## rhombohedral KCuSb (No. 155)
ML-r2SCAN results
phonon-limited resistivity at 300 K: 32 μΩ cm

## triclinic MnTeO5 (No. 1)
ML-r2SCAN results
hole mass: 5 m_e

## monolayer α-In2Se3 (tetrahedral In down) on Os(0001)
ML-r2SCAN+rVV10 with HSE06 band edges results
remark: this method failed a lab check
electron barrier: 0.1 eV

## a-Si0.62Ta0.22La0.16Ox
an ML model of a learned potential results
density: 4.0 g/cm³